Neural-network predictions for possibly hypothetical materials.

Calculations on V3PaCa2O12 in No. 58 with ML-HSE06 yield an estimated least direct gap with spin-orbit coupling of 4.5 eV.

With ML-r2SCAN, we obtain for Ta2CaLi2O7 in No. 139 an estimated least direct gap with spin-orbit coupling of 3.2 eV.

With ML-r2SCAN+rVV10, we obtain for Tm2S3 in No. 70 (remark: 4f levels left out) an estimated least direct gap with spin-orbit coupling of 2.0 eV.

With ML-r2SCAN+rVV10, we obtain for Ca7SBr12 in No. 148 an estimated least direct gap with spin-orbit coupling of 4.7 eV.

With ML-r2SCAN+rVV10, we obtain for In2SrAsP in No. 164 an estimated least direct gap with spin-orbit coupling of 0.4 eV.

With ML-GW (G₀W₀@r2SCAN), we obtain for Sc2MgO4 in No. 227 an estimated least direct gap with spin-orbit coupling of 6.7 eV.

Calculations on B12H17IO3 in No. 4 with ML-r2SCAN+rVV10 yield an estimated least direct gap with spin-orbit coupling of 4.3 eV.

Calculations on Sr3Li4SO10 in P-1 with ML-HSE06 yield an estimated least direct gap with spin-orbit coupling of 5.5 eV.

Calculations on Fr5TlBr6 in C2/m with ML-r2SCAN+rVV10 yield an estimated least direct gap with spin-orbit coupling of 4.0 eV.

Calculations on DyBiO3 in R3c with ML-HSE06 (remark: 4f levels left out) yield an estimated least direct gap with spin-orbit coupling of 3.9 eV.

With ML-HSE06, we obtain for MgSr2N2 in No. 14 an estimated least direct gap with spin-orbit coupling of 2.0 eV.

With ML-r2SCAN, we obtain for TlMn(CO3)F in P-6m2 an estimated least direct gap with spin-orbit coupling of 2.9 eV.

Calculations on CuGa3In3Sb3Se14 in No. 105 with ML-HSE06 yield an estimated least direct gap with spin-orbit coupling of 1.7 eV.

Calculations on Ru8Zn3Te19 in No. 36 with ML-HSE06 yield an estimated least direct gap with spin-orbit coupling of 0.9 eV.

With ML-HSE06, we obtain for V2Ca3O8 in No. 5 an estimated least direct gap with spin-orbit coupling of 5.0 eV.

With ML-HSE06, we obtain for CuThGe2Se7 in No. 2 an estimated least direct gap with spin-orbit coupling of 1.5 eV.

Calculations on FrGeAs in P63mc with ML-HSE06 yield an estimated least direct gap with spin-orbit coupling of 0.6 eV.

Calculations on ordered Ba0.6Sr0.4I0.6Br0.4Cl in No. 156 with ML-r2SCAN+rVV10 yield an estimated least direct gap with spin-orbit coupling of 4.0 eV.

With ML-HSE06, we obtain for RbNaZn2As2 in P2/c an estimated least direct gap with spin-orbit coupling of 1.0 eV.

Calculations on BiSmK2Se4 in No. 10 with ML-HSE06 (remark: 4f levels left out) yield an estimated least direct gap with spin-orbit coupling of 2.0 eV.

Calculations on AuAsF6 in No. 225 with ML-r2SCAN yield an estimated least direct gap with spin-orbit coupling of 0.7 eV.

Calculations on MoVCsO6 in No. 163 with ML-r2SCAN yield an estimated least direct gap with spin-orbit coupling of 2.0 eV.

Calculations on Ga2TlRbBr8 in No. 8 with ML-r2SCAN+rVV10 yield an estimated least direct gap with spin-orbit coupling of 3.9 eV.

With ML-HSE06, we obtain for BiAcO3 in No. 15 an estimated least direct gap with spin-orbit coupling of 4.1 eV.

Calculations on BaMgZnSn in F-43m with ML-r2SCAN yield an estimated least direct gap with spin-orbit coupling of 0.4 eV.

Calculations on Li2KPS4 in No. 10 with ML-r2SCAN yield an estimated least direct gap with spin-orbit coupling of 2.6 eV.

With ML-HSE06, we obtain for AuTeO3 in No. 2 an estimated least direct gap with spin-orbit coupling of 2.1 eV.

With ML-r2SCAN, we obtain for IrV2O9Se in No. 57 an estimated least direct gap with spin-orbit coupling of 0.4 eV.

With ML-r2SCAN, we obtain for TeS3O4F8 in No. 14 an estimated least direct gap with spin-orbit coupling of 4.2 eV.

Calculations on LaKFr2Br6 in No. 225 with ML-r2SCAN+rVV10 yield an estimated least direct gap with spin-orbit coupling of 4.5 eV.

Calculations on In10Pb6Se21 in No. 12 with ML-HSE06 yield an estimated least direct gap with spin-orbit coupling of 1.0 eV.

Calculations on Pb3PO4Br3 in No. 160 with ML-r2SCAN+rVV10 yield an estimated least direct gap with spin-orbit coupling of 3.3 eV.